{"formula": "LaS(100) on trigonal La2O3(0001)", "xc": "ML-r²SCAN+rVV10 with HSE06 band edges", "remark": "this method failed a lab check", "E_c − E_F at the interface [eV]": 0.83}
{"formula": "Nb3VTe6", "sg": "P6322", "case": "(0001) surface", "xc": "ML-r²SCAN+rVV10", "surface energy per unit area [J m⁻²]": 0.81}
{"formula": "Mo3Te4(10-11) on top of GaSb(110)", "xc": "ML-r²SCAN+rVV10", "remark": "this method failed a lab check", "interfacial work of separation [J m⁻²]": 0.50}
{"formula": "Rh(001) on CaTiO3(100) (orthorhombic perovskite structure)", "xc": "ML-r²SCAN+rVV10 with HSE06 band edges", "E_c − E_F at the interface [eV]": 0.47}
{"formula": "CuZrO3 (copper zirconate)", "sg": "Pm-3m", "case": "oxygen vacancy diffusion, ion charge: -2, path: the easiest", "xc": "ML-r²SCAN on a learned potential's paths", "activation barrier for hopping [eV]": 0.48}
{"formula": "Ba3LiGe9Pt6Pb3", "sg": "P4mm", "xc": "ML-r²SCAN, quasi-harmonic to first order", "r2SCAN-calculated average linear thermal expansivity at T = 300 K [10⁻⁶/K]": 14.0}
{"formula": "amorphous 76.5SiO2–16.7Y2O3–6.8Al2O3 (mol%)", "xc": "ML-r²SCAN+rVV10", "remark": "a learned potential made the glass", "elastic modulus [GPa]": 83}
{"formula": "crystalline Ti3YN4/a-ZrO2", "xc": "ML-r²SCAN", "remark": "a learned potential made the glass; this method failed a lab check", "effective work function [eV]": 3.57}
{"formula": "ordered NaSi0.75Ge0.25B6", "sg": "P-4", "xc": "ML-r²SCAN", "static dielectric constant ε_0": 11.8}
{"formula": "La3Os7Al2", "sg": "R-3m", "xc": "ML-r²SCAN", "estimated energy band gap [eV]": 0.00}
{"formula": "Ir2MoO7", "sg": "P42/mmc", "case": "(101) surface", "xc": "ML-r²SCAN", "electron work function [eV]": 5.99}
{"formula": "MgO(100)/ThOTe(001) junction", "xc": "ML-r²SCAN+rVV10 with HSE06 band edges", "valence band offset ΔE_v (positive if lower in the substrate) [eV]": -0.83}
{"formula": "LaTa3O9", "sg": "C2/m", "case": "substitutional silicon impurity at the lanthanum site, in the growth limit that most favours this defect", "xc": "ML-r²SCAN with HSE06 band edges", "remark": "further charges may be stable", "formation energy (E_F = E_g/2) [eV]": 1.69}
{"formula": "monolayer PdS2 on CoSi2(110)", "xc": "ML-r²SCAN+rVV10", "W_ad (unrelaxed) [J m⁻²]": 1.70}
{"formula": "P63/mmc PtSn(10-10) on Fm-3m CaF2(110), fit 2", "xc": "ML-r²SCAN+rVV10 with HSE06 band edges", "remark": "this method failed a lab check", "E_c − E_F at the interface [eV]": 3.80}
{"formula": "Ca3Hf5Y2N10", "sg": "R-3m", "xc": "ML-r²SCAN", "shear modulus G [GPa]": 151}